Approximate values from a learned model (not simulated directly)

formula  functional  remark  estimated energy gap excluding band tails [eV]
amorphous tellurium-selenium (19 at.% Te and 81 at.% Se)  ML-r2SCAN+D3  a learned potential made the glass  1.27